Surrogate-model predictions

According to ML-estimated r2SCAN+rVV10, a NbSi2 (0001)/BaSiO3 (001) junction (remark: this method failed a lab check: work of separation) has a work of separation of 0.8 J/m².
At the ML-estimated r2SCAN+rVV10 level, Fm-3m Pt(111) on P63/mmc Cd(0001) shows a work of separation of 2.9 J/m².
According to ML-estimated r2SCAN+rVV10, an Ir (110)/Ni2Si (100) junction has a work of separation of 5.4 J/m².
According to ML-estimated r2SCAN+rVV10, Fm-3m Pd(100) on Cmcm Fe3Al2Si4(001) has a work of separation of 4.8 J/m².
According to ML-estimated r2SCAN+rVV10, C2/c BiVO4(010) on Fm-3m Cs2ZrCl6(110) has a work of separation of 0.3 J/m².
According to ML-estimated r2SCAN+rVV10, an YSi (111)/Mg (0001) junction has a work of separation of 1.4 J/m².
According to ML-estimated r2SCAN+rVV10, a Mo (110)/SrTl (111) junction has a work of separation of 2.2 J/m².
At the ML-estimated r2SCAN+rVV10 level, a Pt2Te3 (0001)/ZnSiO3 (100) junction (remark: this method failed a lab check: work of separation) shows a work of separation of 0.5 J/m².
According to ML-estimated r2SCAN+rVV10, a Cu (111)/Nb2AlC (0001) junction has a work of separation of 4.3 J/m².
At the ML-estimated r2SCAN+rVV10 level, an ErMg (110)/Ni2In3 (0001) junction shows a work of separation of 2.5 J/m².
According to ML-estimated r2SCAN+rVV10, a Hf3AlN (021)/SrO (100) junction (remark: this method failed a lab check: work of separation) has a work of separation of 1.1 J/m².
According to ML-estimated r2SCAN+rVV10, a Sc2S3 (001)/CsS (101) junction has a work of separation of 0.9 J/m².
At the ML-estimated r2SCAN+rVV10 level, a TaO2 (110)/Ru (0001) junction shows a work of separation of 2.1 J/m².
According to ML-estimated r2SCAN+rVV10, a ZrB2 (0001)/Mo2C (010) junction has a work of separation of 5.3 J/m².
According to ML-estimated r2SCAN+rVV10, C2/m As2Te3(001) on P-3m1 MgI2(0001) has a work of separation of 0.2 J/m².
According to ML-estimated r2SCAN+rVV10, an Y4C5 (010)/TiSi2 (001) (Fddd) junction has a work of separation of 2.5 J/m².